Estimates for ideal, clean interfaces

| Formula | Functional | Remark | Work of separation [J/m²] |
|---|---|---|---|
| P-6m2 LiPd(10-10) on P63/mcm Ta5N6(0001) | ML-estimated r²SCAN+rVV10 | - | 2.84 |
| I4/mmm Bi₂O₂Se(103) on top of F4̄3m BeSe(110) | ML-estimated r²SCAN+rVV10 | - | 0.61 |
| I4/mcm Zr₂Ni(101) on top of P6₃/mmc WSe₂(0001) | ML-estimated r²SCAN+rVV10 | this method failed a lab check: work of separation | 1.14 |
| Pnnm InS(100) on top of Cmce KO(110) | ML-estimated r²SCAN+rVV10 | - | 0.57 |
| P6₃/mmc Sr(0001) on top of Pm3̄m PdCu₃(110) | ML-estimated r²SCAN+rVV10 | - | 2.71 |
| P4₂/mnm RuO₂(101) on top of Im3̄m Nb(100) | ML-estimated r²SCAN+rVV10 | - | 4.9 |
| P4₁2₁2 SiO₂(001) on top of Fm3̄m HfO₂(110) | ML-estimated r²SCAN+rVV10 | - | 2.88 |
| R-3 MgTiO3(10-14) on I23 Bi12SiO20(110) | ML-estimated r²SCAN+rVV10 | - | 1.01 |
| Pm-3m HoTl(111) on Pm-3m Fe4N(111) | ML-estimated r²SCAN+rVV10 | - | 3.34 |
| Fm3̄m CoSi₂(111) on top of Pm3̄m YPt₃(111) | ML-estimated r²SCAN+rVV10 | - | 3.36 |
| P6₃22 Ni₃N(112̄1) on top of P6₃/mmc Ti₂GaC(0001) | ML-estimated r²SCAN+rVV10 | - | 5.48 |
| Fd3̄m LuRh₂(100) on top of I4/mcm Hf₂Si(101) | ML-estimated r²SCAN+rVV10 | - | 4.23 |
| P-6m2 WC(10-10) on P-3m1 MgBe2N2(0001) | ML-estimated r²SCAN+rVV10 | this method failed a lab check: work of separation | 0.76 |
| Fm3̄m YB₁₂(110) on top of I4₁/amd Sn(101) | ML-estimated r²SCAN+rVV10 | - | 1.78 |
| Fm3̄m Rb₂TeCl₆(110) on top of I4/mmm Ba₂ZrS₄(001) | ML-estimated r²SCAN+rVV10 | - | 0.23 |
| Fm3̄m TaC(100) on top of P6₃/mmc Cd(101̄1) | ML-estimated r²SCAN+rVV10 | - | 1.2 |